* orthorhombic ZnSb(100) on a rhombohedral Ga₂O₃(0001) substrate: ML-r2SCAN+rVV10 with HSE06 band edges band offset VBM(ZnSb) − VBM(Ga₂O₃) 3.25 eV
* orthorhombic Ta₃N₅(110) on a tetragonal SnO₂(100) substrate: ML-r2SCAN+rVV10 with HSE06 band edges band offset VBM(Ta₃N₅) − VBM(SnO₂) 2.12 eV
* cubic Mg₂Ge(110) on a rhombohedral CaCN₂(01-12) substrate: ML-r2SCAN+rVV10 with HSE06 band edges band offset VBM(Mg₂Ge) − VBM(CaCN₂) 2.96 eV
* cubic AlP(100) on a cubic CsPbBr₃(100) substrate: ML-r2SCAN+rVV10 with HSE06 band edges band offset VBM(AlP) − VBM(CsPbBr₃) -0.88 eV
* tetragonal SnF₄(001) on a rhombohedral NaHF₂(01-12) substrate: ML-r2SCAN+rVV10 with HSE06 band edges band offset VBM(SnF₄) − VBM(NaHF₂) -2.63 eV
* orthorhombic RuGa₂(010) on a SnSe(010) (Cmcm) substrate: ML-r2SCAN+rVV10 with HSE06 band edges band offset VBM(RuGa₂) − VBM(SnSe) 0.52 eV
* cubic BaS(100) on an orthorhombic MoO₃(100) substrate: ML-r2SCAN+rVV10 with HSE06 band edges band offset VBM(BaS) − VBM(MoO₃) 2.62 eV
* trigonal MgBr₂(0001) on a monoclinic Ta₂O₅(100) substrate: ML-r2SCAN+rVV10 with HSE06 band edges band offset VBM(MgBr₂) − VBM(Ta₂O₅) 0.89 eV
* Pna21 MgSiN2(010) on P-3m1 Ba5Nb4O15(0001): ML-r2SCAN+rVV10 with HSE06 band edges band offset VBM(MgSiN₂) − VBM(Ba₅Nb₄O₁₅) 1.79 eV
* Pm-3m CsPbBr3(100) on Ibam SiSe2(110): ML-r2SCAN+rVV10 with HSE06 band edges band offset VBM(CsPbBr₃) − VBM(SiSe₂) 1.70 eV
* P-4m2 InGaAs2(112) [zincblende (110)] on P63/mmc WS2(0001): ML-r2SCAN+rVV10 with HSE06 band edges band offset VBM(InGaAs₂) − VBM(WS₂) 0.42 eV
* c-BN(100) on an orthorhombic Rb₂P₃(011) substrate: ML-r2SCAN+rVV10 with HSE06 band edges band offset VBM(BN) − VBM(Rb₂P₃) -2.52 eV
* orthorhombic Bi₂SiO₅(100) on a monoclinic MgV₂O₆(001) substrate: ML-r2SCAN+rVV10 with HSE06 band edges band offset VBM(Bi₂SiO₅) − VBM(MgV₂O₆) 0.31 eV
* cubic ZnSe₂(100) on a hexagonal InGaO₃(10-12) substrate: ML-r2SCAN+rVV10 with HSE06 band edges band offset VBM(ZnSe₂) − VBM(InGaO₃) 3.09 eV
* cubic antiperovskite Ca₃PN(110) on a cubic BaSnO₃(110) substrate, coincidence cell 4: ML-r2SCAN+rVV10 with HSE06 band edges band offset VBM(Ca₃PN) − VBM(BaSnO₃) 3.15 eV
* trigonal ZrS₂(0001) on a trirutile MgSb₂O₆(001) substrate, coincidence cell 3: ML-r2SCAN+rVV10 with HSE06 band edges band offset VBM(ZrS₂) − VBM(MgSb₂O₆) 0.69 eV
* tetragonal InGaAs₂(100) [zincblende (110)] on a tetragonal InGaSb₂(100) [zincblende (110)] substrate: ML-r2SCAN+rVV10 with HSE06 band edges band offset VBM(InGaAs₂) − VBM(InGaSb₂) -0.39 eV
* rhombohedral KNdS₂(10-14) on an orthorhombic InS(010) substrate: ML-r2SCAN+rVV10 with HSE06 band edges (remark: 4f levels left out) band offset VBM(KNdS₂) − VBM(InS) -0.54 eV
* cubic InSb(110) on an orthorhombic Si₂N₂O(110) substrate: ML-r2SCAN+rVV10 with HSE06 band edges band offset VBM(InSb) − VBM(Si₂N₂O) 2.23 eV
* orthorhombic Si₂CN₄(100) on a rhombohedral GeSb₂Te₄(0001) substrate: ML-r2SCAN+rVV10 with HSE06 band edges band offset VBM(Si₂CN₄) − VBM(GeSb₂Te₄) -2.20 eV
* orthorhombic GeAsSe(001) on an orthorhombic Rb₂PtS₂(011) substrate: ML-r2SCAN+rVV10 with HSE06 band edges band offset VBM(GeAsSe) − VBM(Rb₂PtS₂) -1.38 eV
* tetragonal BaCu₂O₂(100) on a ferroelectric orthorhombic ZrO₂(100) substrate: ML-r2SCAN+rVV10 with HSE06 band edges band offset VBM(BaCu₂O₂) − VBM(ZrO₂) 2.35 eV
* TiO₂(100) (P4₂/mnm) on a cubic RbI(100) substrate: ML-r2SCAN+rVV10 with HSE06 band edges band offset VBM(TiO₂) − VBM(RbI) -1.54 eV
* I4/mmm Rb2HgO2(001) on Fd-3m Si(110), fit 3: ML-r2SCAN+rVV10 with HSE06 band edges band offset VBM(Rb₂HgO₂) − VBM(Si) -0.20 eV
* orthorhombic CsCuO(100) on a cubic CdS(100) substrate, coincidence cell 2: ML-r2SCAN+rVV10 with HSE06 band edges band offset VBM(CsCuO) − VBM(CdS) 1.46 eV
* cubic KMgF₃(110) on a cubic GaP(110) substrate, coincidence cell 2: ML-r2SCAN+rVV10 with HSE06 band edges band offset VBM(KMgF₃) − VBM(GaP) -6.21 eV
* cubic NaCl(100) on a trigonal Tm₂O₂S(01-11) substrate: ML-r2SCAN+rVV10 with HSE06 band edges (remark: 4f levels left out) band offset VBM(NaCl) − VBM(Tm₂O₂S) -2.25 eV
* cubic GaP(100) on a hexagonal CuAlO₂(10-10) substrate: ML-r2SCAN+rVV10 with HSE06 band edges band offset VBM(GaP) − VBM(CuAlO₂) 1.41 eV
* orthorhombic SrN₆(113) on a trigonal SrMg₂Bi₂(0001) substrate: ML-r2SCAN+rVV10 with HSE06 band edges band offset VBM(SrN₆) − VBM(SrMg₂Bi₂) -3.85 eV
* hexagonal ZnO(11-20) on a tetragonal CuInS₂(110) substrate: ML-r2SCAN+rVV10 with HSE06 band edges band offset VBM(ZnO) − VBM(CuInS₂) -1.51 eV
* trigonal Te(10-10) on a cubic PbTe(111) substrate: ML-r2SCAN+rVV10 with HSE06 band edges band offset VBM(Te) − VBM(PbTe) -0.17 eV
* Pm-3m K3OI(100) on Ia-3 Sc2O3(110): ML-r2SCAN+rVV10 with HSE06 band edges band offset VBM(K₃OI) − VBM(Sc₂O₃) 1.30 eV